Rough figures, taken from calculations and perturbed at random.

For the change in the band discontinuities (Si0.75Ge0.25 minus silicon) of tin occupying Ge or Si lattice sites at the interface of Si0.75Ge0.25 on (001)-oriented silicon (1.69×10¹⁴ per cm²) (remark: the alloy is an ordered stand-in), approximate r²SCAN yields -0.01 eV.
When Hf migration by the interstitial mechanism in AlAs (F-43m, zinc-blende, charge +1, unpaired electrons: 3) (remark: If the spin changes on the way, to 1 unpaired electrons, the barrier in r2SCAN could be as low as 1.39 eV) is treated with approximate r²SCAN, the 3D migration barrier is 2.1 eV.
Note on Va_W–Va_W in 2H-tungsten diselenide (P6_3/mmc, hexagonal): binding energy Eb (neutral pair from neutral constituents, positive = bound) with approximate HSE06 is 2.82 eV.
For reference, the approximate r²SCAN dopant energy at the interface relative to that in bulk Al0.25Ga0.75As for Sc in place of Al or Ga at the interface of Al0.25Ga0.75As on GaAs(001) (0.78×10¹⁴ per cm²) is -0.02 eV.
Estimated ΦBn shift for P_Si at the a-Ti0.50(Si,Ge)0.50/Si0.5Ge0.5 contact (sample 16, plane 1, site 2, neighbors: 2 Ti, 2 Ge, 1 Si) (approximate r²SCAN (VASP, relaxed)): 0.03 eV.
For Zn in place of Ge or Si at the interface of Ge on Si0.25Ge0.75(001) (1.59×10¹⁴ per cm²) (remark: the alloy is an ordered stand-in), the dopant energy at the interface relative to that in bulk Si0.25Ge0.75 expected from approximate HSE06 is 0.0 eV.
[approximate r²SCAN] The energy of vacancy formation for diffusion of tungsten-site indium via tungsten vacancies in bcc tungsten (Im-3m, cubic) is about 3.37 eV.
The barrier height for electrons going from Al0.5Ga0.5P to In0.125Al0.25Ga0.625P obtained with approximate HSE06 + SOC for Al0.5Ga0.5P/In0.125Al0.25Ga0.625P on GaP(110) is about -0.11 eV.
Approximate r²SCAN binding energy Eb ((C_O-Sc_Zr)^{•} from C_O^{••} + Sc_Zr′, positive = bound) for C_O–Sc_Zr in baddeleyite (zirconium oxide): about 0.70 eV.
The transition level ε(0/−1) measured from the VBM obtained with approximate r²SCAN for the In_Zr defect in m-zirconium oxide is about 0.59 eV.
Applied to a TiRu(100)/RbN3(001) Schottky contact (remark: this method failed a lab check: a barrier's change between two metals on one substrate), approximate r²SCAN+rVV10 with HSE06 band edges gives the electron injection barrier as 2.5 eV.
Using approximate HSE06, we find that the binding energy Eb ((Cl_O-Zr_Al)^{×} from Cl_O^{•} + Zr_Al′, positive = bound) for Cl_O–Zr_Al in sapphire (aluminium oxide) is about 1.05 eV.
